To the reader: each result here is what a machine-learned model estimates the named functional would give, not a calculation or measurement. Some random noise has been added.

For the Pt (001)/scheelite-type SrMoO₄ (112) junction incorporating 6.5e14 H atoms per square centimetre (remark: not checked against measurements), the interfacial work of separation (both surfaces relaxed, impurity retained by the one that binds it more strongly) at the ML-estimated r²SCAN level of theory is 0.5 J m⁻².
For the CuZn (110)/CuAl2-type Ni₂B (101) boundary decorated with S at an areal density of 9.4 nm^-2 (remark: this method has passed no lab check, and failed one on pairs that react), the work of adhesion (energy per area to part the interface into relaxed surfaces, leaving the impurity where the energy is lower) expected from ML-estimated r²SCAN+rVV10 is about 1.44 J m⁻².
Our ML-estimated r²SCAN estimate of the relaxed interfacial work of separation for Ni (001) on rock salt-type SrO (001) with N at an areal density of 7.6 nm^-2 where the two meet (remark: not checked against measurements) is 0.5 J m⁻².
The ML-estimated r²SCAN functional places the relaxed interfacial work of separation for Mo (110) bonded to Sr-ended orthorhombic perovskite-type SrHfO₃ (010) with H at an areal density of 6.0 nm^-2 in between (remark: not checked against measurements) at 0.6 J m⁻².
Checked the ML-estimated r²SCAN relaxed work of adhesion for a layer of Be (0001) on a substrate of B-ended aluminium diboride-type TaB₂ (0001) with 6.9e14 S atoms per square centimetre sandwiched between them (remark: not checked against measurements) and got 0.4 J m⁻².
Next is the Ni (001)/X2 oxyorthosilicate-type Y₂SiO₅ (1̄11) junction incorporating S at a dose of 6.6e14 cm^-2 (remark: this method failed a lab check: a work of adhesion's change between two substrates), where ML-estimated r²SCAN+rVV10 puts the relaxed work of separation at 0.63 J m⁻².
System: the Ta (110)/HfO₂ (001) (baddeleyite type) interface with 7.6e14 atoms/cm² of O (remark: this method failed a lab check: a work of adhesion's change between two substrates); functional: ML-estimated r²SCAN+rVV10; relaxed adhesion energy (work per area to split the interface, minimized over which surface keeps the impurity): about 2.30 J m⁻².
According to ML-estimated r²SCAN+rVV10, the relaxed film-substrate work of separation for the Co (0001)/wurtzite-type AlN (101̄0) interface after the addition of 0.21 ML of B (remark: this method failed its lab check) equals 2.99 J m⁻².
Within the ML-estimated r²SCAN+rVV10 approximation, the impurity-modified work of separation for Zn (0001) on molybdenum disilicide-type MoSi₂ (110) with 12.7 atoms/nm² of F where the two meet (remark: this method has passed no lab check, and failed one on pairs that react) takes the value 1.0 J m⁻².
If ML-estimated r²SCAN is used for the Na (110)/fluorite-type SrF₂ (111) stack with B at 0.83 monolayer coverage between the layers (remark: not checked against measurements), the resulting relaxed interfacial work of separation is 0.0 J m⁻².
For Au (001) deposited over Mg at a coverage of 1.11 ML on rutile-type IrO₂ (110) (remark: not checked against measurements), the ML-estimated r²SCAN relaxed adhesion energy (work per area to split the interface, minimized over which surface keeps the impurity) is 2.7 J m⁻².
The ML-estimated r²SCAN+rVV10 separation energy per unit area (after relaxation, impurity kept on the side that minimizes the energy) for the CoAl (110)/Mo-ended A15-type Mo₃Si (001) stack with N at a dose of 8.4e14 cm^-2 between the layers (remark: this method has passed no lab check, and failed one on pairs that react) is 3.05 J m⁻².
